Approximate values from a learned model

[ML-r2SCAN+rVV10] sodium yttrium sulfide (0001)/MgAl2C2(0001) junction (remark: this method failed a lab check): work of separation per unit area = 0.34 J/m2
[ML-r2SCAN+rVV10] TbHg(100)/4H silicon carbide (11-20) junction (remark: this method failed a lab check): work of separation per unit area = 3.45 J/m2
[ML-r2SCAN+rVV10] tin(100)/silicon ditelluride (01-11) junction (remark: this method failed a lab check): work of separation per unit area = 0.61 J/m2
[ML-r2SCAN+rVV10] Pt2B(0001)/Zr5Si3(10-10) junction (remark: this method failed a lab check): work of separation per unit area = 4.61 J/m2
[ML-r2SCAN+rVV10] TbHg(100)/Ca3BiN(110) junction (remark: this method failed a lab check): work of separation per unit area = 1.26 J/m2
[ML-r2SCAN+rVV10] Fm-3m Ir(110) on P3121 Te(10-10) (remark: this method failed a lab check): work of separation per unit area = 3.23 J/m2
[ML-r2SCAN+rVV10] aluminum(110)/bcc tungsten(110) junction (remark: this method failed a lab check): work of separation per unit area = 4.04 J/m2
[ML-r2SCAN+rVV10] disilicon dinitride oxide (110)/YMg(100) junction (remark: this method failed a lab check): work of separation per unit area = 2.99 J/m2
[ML-r2SCAN+rVV10] P63/mmc InSe(0001) on P-3m1 ZrTe2(0001) (remark: this method failed a lab check): work of separation per unit area = 0.24 J/m2
[ML-r2SCAN+rVV10] aluminum nitride (0001)A/YGa2(11-20) junction, lattice match 2 (remark: this method failed a lab check): work of separation per unit area = 2.80 J/m2
[ML-r2SCAN+rVV10] orthorhombic bismuth vanadate (001)/tin dioxide (100) junction (remark: this method failed a lab check): work of separation per unit area = 1.18 J/m2
[ML-r2SCAN+rVV10] titanium monoxide (001)/zinc fluoride (101) junction (remark: this method failed a lab check): work of separation per unit area = 2.19 J/m2
[ML-r2SCAN+rVV10] silica(101) [P4_12_12]/zinc orthostannate (010) [spinel (110)] junction (remark: this method failed a lab check): work of separation per unit area = 2.37 J/m2
[ML-r2SCAN+rVV10] R-3m B(11-20) on R-3m Bi3Se4(0001) (remark: this method failed a lab check): work of separation per unit area = 1.69 J/m2
[ML-r2SCAN+rVV10] Fm-3m ThN(111) on P63/mmc BN(0001) (remark: this method failed a lab check): work of separation per unit area = 0.60 J/m2
[ML-r2SCAN+rVV10] strontium selenide (100)/cesium hexachloroplatinate (110) junction, lattice match 2 (remark: this method failed a lab check): work of separation per unit area = 0.23 J/m2
[ML-r2SCAN+rVV10] niobium(110)/indium nitride (10-10) junction (remark: this method failed a lab check): work of separation per unit area = 3.52 J/m2
[ML-r2SCAN+rVV10] cubic lanthanum aluminate (110)/silver hexafluoroantimonate (100) junction (remark: this method failed a lab check): work of separation per unit area = 0.91 J/m2
[ML-r2SCAN+rVV10] Cu2SnTe3(010)/PdGa(100) junction (remark: this method failed a lab check): work of separation per unit area = 0.98 J/m2
[ML-r2SCAN+rVV10] indium(110)/lutetium monosulfide (100) junction (remark: this method failed a lab check): work of separation per unit area = 1.20 J/m2
[ML-r2SCAN+rVV10] zirconium silicon sulfide (001)/potassium tantalate (100) junction (remark: this method failed a lab check): work of separation per unit area = 0.30 J/m2
[ML-r2SCAN+rVV10] TiGa3(101)/germanium(100) junction (remark: this method failed a lab check): work of separation per unit area = 2.22 J/m2
[ML-r2SCAN+rVV10] R3m GeTe(11-20) on Fm-3m TiN(100), fit 2 (remark: this method failed a lab check): work of separation per unit area = 0.77 J/m2
[ML-r2SCAN+rVV10] dicobalt silicide (001)/SiGe(110) junction (remark: this method failed a lab check): work of separation per unit area = 3.26 J/m2
[ML-r2SCAN+rVV10] Ta2GaC(0001)/Ba4As2O(101) junction, lattice match 2 (remark: this method failed a lab check): work of separation per unit area = 1.50 J/m2
[ML-r2SCAN+rVV10] cobalt disilicide (111)/indium germanate (010) junction (remark: this method failed a lab check): work of separation per unit area = 1.92 J/m2
[ML-r2SCAN+rVV10] trigonal silica(01-11)/lutetium niobate (010) junction (remark: this method failed a lab check): work of separation per unit area = 1.88 J/m2
[ML-r2SCAN+rVV10] iron diselenide (010)/Ba2ZnBi2(010) junction (remark: this method failed a lab check): work of separation per unit area = 0.92 J/m2
[ML-r2SCAN+rVV10] tantalum(V) nitride (110)/niobium diselenide (0001) junction (remark: this method failed a lab check): work of separation per unit area = 0.59 J/m2
[ML-r2SCAN+rVV10] Bi4Se3(0001)/scandium chloride (0001) junction (remark: this method failed a lab check): work of separation per unit area = 0.17 J/m2
[ML-r2SCAN+rVV10] tungsten disulfide (0001)/copper(111) junction, lattice match 2 (remark: this method failed a lab check): work of separation per unit area = 0.96 J/m2
[ML-r2SCAN+rVV10] TaMoN(001)/dimolybdenum carbide (111) junction (remark: this method failed a lab check): work of separation per unit area = 3.22 J/m2